# Neural-network predictions (not simulated directly)

According to ML-r2SCAN meta-GGA, Al5Zn15Ag4Sn12Os4 in I4/mmm has an imaginary dielectric function ε2 (interband only) at 1.5 eV of 33.0.
According to ML-r2SCAN meta-GGA, Ca2PtGa3 in P6_3/mmc has an imaginary dielectric function ε2 (interband only) at 1.5 eV of 25.6.
At the ML-r2SCAN meta-GGA level, BaPt2AuSi in P4/nmm shows an imaginary dielectric function ε2 (interband only) at 1.5 eV of 18.3.
According to ML-r2SCAN meta-GGA, Ag3Ti7Ga2 in P2/m has an imaginary dielectric function ε2 (interband only) at 1.5 eV of 31.0.
According to ML-r2SCAN meta-GGA, ordered SrY3Si0.75Ge0.25S3 in Cm has an imaginary dielectric function ε2 (interband only) at 1.5 eV of 3.88.
At the ML-r2SCAN meta-GGA level, Ca2Ir2GeZn in P4mm shows an imaginary dielectric function ε2 (interband only) at 1.5 eV of 27.7.
According to ML-r2SCAN meta-GGA, Ho3Mg2Si13BiRu4 in P-1 has an imaginary dielectric function ε2 (interband only) at 1.5 eV of 21.5.
According to ML-r2SCAN meta-GGA, CaNiGe in P4/nmm has an imaginary dielectric function ε2 (interband only) at 1.5 eV of 12.2.
According to ML-r²SCAN+rVV10, BaIrMgBi in P4/nmm has an imaginary dielectric function ε2 (interband only) at 1.5 eV of 12.8.
According to ML-r2SCAN meta-GGA, UNi4Sn in F-43m has an imaginary dielectric function ε2 (interband only) at 1.5 eV of 27.5.
According to ML-r²SCAN+rVV10, YGeTe in P4/nmm has an imaginary dielectric function ε2 (interband only) at 1.5 eV of 7.6.
According to ML-r2SCAN meta-GGA, Zr3Pt4 in R-3 has an imaginary dielectric function ε2 (interband only) at 1.5 eV of 26.1.